# Output of a DFT surrogate for materials that may not exist (not calculations)

ZnSnS3 [R3c], interstitial H by an ML model of the study of a defect (r²SCAN, against HSE06's band edges) (remark: further charges may be stable) -> energy of formation of the defect with the Fermi energy at the gap centre, in the growth limit that favours it 0.4 eV
MgTl2Te2 [R-3m, rhombohedral], V_Te center, in the growth that favours it most by ML-r²SCAN+rVV10 with HSE06 band edges (remark: further charges may be stable) -> defect formation energy at mid-gap 1.5 eV
MgCdTe2 [Cm], Co on Mg's site, in the growth that favours it most by ML-r²SCAN+rVV10 with HSE06 band edges (remark: further charges may be stable) -> defect formation energy at mid-gap 0.5 eV
ordered In0.4Al0.6N [P21, monoclinic], Si_Al center by an ML model of the study of a defect (r²SCAN, against HSE06's band edges) (remark: further charges may be stable) -> energy of formation of the defect with the Fermi energy at the gap centre, in the growth limit that favours it -0.6 eV
FeAs2 [Pnnm], C on As's site, in the growth that favours it most by ML-r²SCAN with HSE06 band edges (remark: further charges may be stable) -> defect formation energy at mid-gap 3.4 eV
Al2Ni2Se5 [P-3m1, trigonal], Se_Ni center, in the growth that favours it most by ML-r²SCAN+rVV10 with HSE06 band edges (remark: further charges may be stable) -> defect formation energy at mid-gap 1.7 eV
lithium hexafluoroarsenate(V) [R-3, rhombohedral], O_F center, in the growth that favours it most by ML-r²SCAN with HSE06 band edges (remark: further charges may be stable) -> defect formation energy at mid-gap 2.0 eV
barium metasilicate [P212121, orthorhombic], Be_Si center by an ML model of the study of a defect (r²SCAN, against HSE06's band edges) (remark: further charges may be stable) -> energy of formation of the defect with the Fermi energy at the gap centre, in the growth limit that favours it 1.5 eV
ordered CdSe0.25S0.75 [Pmn21, orthorhombic], Na_Cd center by an ML model of the study of a defect (r²SCAN+rVV10, against HSE06's band edges, with one trapped carrier's self-interaction removed) (remark: further charges may be stable) -> energy of formation of the defect with the Fermi energy at the gap centre, in the growth limit that favours it 0.7 eV
Ba4PtTi2O10 [Cmce], Fe on Pt's site, in the growth that favours it most by ML-r²SCAN with HSE06 band edges (remark: further charges may be stable) -> defect formation energy at mid-gap 0.2 eV
BaCa2O3 [C2/c], Ba on Ca's site, in the growth that favours it most by ML-r²SCAN with HSE06 band edges (remark: further charges may be stable) -> defect formation energy at mid-gap 0.9 eV
Ca2TiO4 [Pnma], Sr on Ca's site, in the growth that favours it most by ML-r²SCAN with HSE06 band edges (remark: further charges may be stable) -> defect formation energy at mid-gap 0.2 eV
magnesium dimolybdate [P21/c, monoclinic], Co_i center by an ML model of the study of a defect (r²SCAN, against HSE06's band edges) (remark: further charges may be stable) -> energy of formation of the defect with the Fermi energy at the gap centre, in the growth limit that favours it 1.2 eV
Au2GeS3 [Cmc21], Au vacancy, in the growth that favours it most by ML-r²SCAN+rVV10 with HSE06 band edges (remark: further charges may be stable) -> defect formation energy at mid-gap 0.2 eV
ZnSnAsP [I212121], Ni on Zn's site, in the growth that favours it most by ML-r²SCAN with HSE06 band edges (remark: further charges may be stable) -> defect formation energy at mid-gap 1.1 eV
C12H13ClO [Cc, monoclinic], N_O center by an ML model of the study of a defect (r²SCAN, against HSE06's band edges) (remark: further charges may be stable) -> energy of formation of the defect with the Fermi energy at the gap centre, in the growth limit that favours it 1.9 eV
TiAlScO5 [Pbam, orthorhombic], N_O center, in the growth that favours it most by ML-r²SCAN with HSE06 band edges (remark: further charges may be stable) -> defect formation energy at mid-gap 2.2 eV
Ga2Ru [Fddd, orthorhombic], Mg_Ga center, in the growth that favours it most by ML-r²SCAN with HSE06 band edges (remark: further charges may be stable) -> defect formation energy at mid-gap 0.0 eV
Ga2CuAsTe2 [I-4m2, tetragonal], Pd_Te center, in the growth that favours it most by ML-r²SCAN+rVV10 with HSE06 band edges (remark: further charges may be stable) -> defect formation energy at mid-gap 1.9 eV
LaKTe2 [R-3m, rhombohedral], Sb_Te center, in the growth that favours it most by ML-r²SCAN+rVV10 with HSE06 band edges (remark: further charges may be stable) -> defect formation energy at mid-gap 0.9 eV
zirconium(IV) selenide [P-3m1, trigonal], Li_i center by an ML model of the study of a defect (r²SCAN+rVV10, against HSE06's band edges) (remark: further charges may be stable) -> energy of formation of the defect with the Fermi energy at the gap centre, in the growth limit that favours it -0.6 eV
LaSr2SbO6 [R-3, rhombohedral], V_O center, in the growth that favours it most by ML-r²SCAN with HSE06 band edges (remark: further charges may be stable) -> defect formation energy at mid-gap 1.6 eV
As2Te2Se [R-3m, rhombohedral], F_Se center by an ML model of the study of a defect (r²SCAN+rVV10, against HSE06's band edges) (remark: further charges may be stable) -> energy of formation of the defect with the Fermi energy at the gap centre, in the growth limit that favours it 0.8 eV
Mg2BaN2 [P-3m1, trigonal], S_N center, in the growth that favours it most by ML-r²SCAN with HSE06 band edges (remark: further charges may be stable) -> defect formation energy at mid-gap 1.5 eV
marcasite-type osmium ditelluride, C_Te center, in the growth that favours it most by ML-r²SCAN with HSE06 band edges (remark: further charges may be stable) -> defect formation energy at mid-gap 4.7 eV
Ga2SbSe4 [P4/nnc, tetragonal], F_Se center, in the growth that favours it most by ML-r²SCAN+rVV10 with HSE06 band edges (remark: further charges may be stable) -> defect formation energy at mid-gap 1.3 eV
HfO2 [Pnma], Co on Hf's site by an ML model of the study of a defect (r²SCAN, against HSE06's band edges) (remark: further charges may be stable) -> energy of formation of the defect with the Fermi energy at the gap centre, in the growth limit that favours it 1.6 eV
Y2O3 [Pbcn], Eu on Y's site, in the growth that favours it most by ML-r²SCAN with HSE06 band edges (remark: further charges may be stable) -> defect formation energy at mid-gap 0.4 eV
Sr2P6O17 [P21, monoclinic], F_O center, in the growth that favours it most by ML-r²SCAN with HSE06 band edges (remark: further charges may be stable) -> defect formation energy at mid-gap 0.9 eV
K3V5O14 [P31m], V vacancy, in the growth that favours it most by ML-r²SCAN with HSE06 band edges (remark: further charges may be stable) -> defect formation energy at mid-gap 4.8 eV
Hg2MgS3 [Imm2, orthorhombic], Cl_S center by an ML model of the study of a defect (r²SCAN+rVV10, against HSE06's band edges) (remark: further charges may be stable) -> energy of formation of the defect with the Fermi energy at the gap centre, in the growth limit that favours it 0.0 eV